GaAlTe3 (Cc), Te on Al's site | ML-r2SCAN+rVV10 with HSE06 band edges (remark: further charges may be stable) | transition level ε(0/−) measured from the VBM 0.57 eV
Bi (R-3m), dilute Pd solute | ML-r2SCAN+rVV10 | E_sol relative to the pure solute element 0.66 eV
β-(Al0.125Ga0.875)2O3/β-Al0.75In0.5Ga0.75O3 interface on β-Al0.75Ga1.25O3(−201) | an ML model of a dielectric-dependent hybrid with spin–orbit coupling (remark: this method failed a lab check) | valence-band edge of β-Al0.25Ga1.75O3 above that of β-Al0.75In0.5Ga0.75O3 -0.38 eV
LaPTe3 (Pna2_1) | ML-HSE | estimated band-gap energy 1.04 eV
KHf2As3O12 (R-3c) | ML-HSE | estimated band-gap energy 6.43 eV
SnAu2HgTe2S2 (C2) | ML-HSE06+D3 | E_form -0.13 eV/atom
Pm-3m TbHg(111) on Cmcm Hf3AlN(001) | ML-r2SCAN+rVV10 (remark: this method failed a lab check) | work of interfacial separation 2.58 J/m^2
CaNb2O6(100)/Bi4Ge3O12(100) | ML-r2SCAN+rVV10 with HSE06 band edges | valence-band edge of CaNb2O6 above that of Bi4Ge3O12 0.37 eV
ScBO3 (R-3c), Be on B's site | ML-r2SCAN with HSE06 band edges (remark: further charges may be stable) | transition level ε(0/−) measured from the VBM 1.39 eV
Pd5V (C2/m), (001) slab | ML-r²SCAN | work function Φ 4.78 eV
ZrW2(100) on a Mg4Ta2O9(0001) substrate | ML-r2SCAN+rVV10 (remark: this method failed a lab check) | work of interfacial separation 2.21 J/m^2
MoMgSO6 (P2_12_12), P substitutional on O | ML-DD-RSH-CAM (remark: further charges may be stable) | transition level ε(0/−) measured from the VBM 3.61 eV
NbTi8 (P-4m2) | ML-r²SCAN | rigidity modulus 27.5 GPa
AmAl2Cl8 (P2/c) | ML-HSE | estimated band-gap energy 3.66 eV
Mg2SeS (R3m), temperature: 300 | ML-r²SCAN | directionally averaged lattice thermal conductivity κ_l at 300 K for a monoisotopic composition (Peierls–Boltzmann equation, r2SCAN) 21.6 W m-1 K-1
Ni3Cu4Fe2Hf2LaB2 (P2/m) | ML-PBEsol with spin–orbit coupling | intrinsic resistivity at 300 K 63 μΩ cm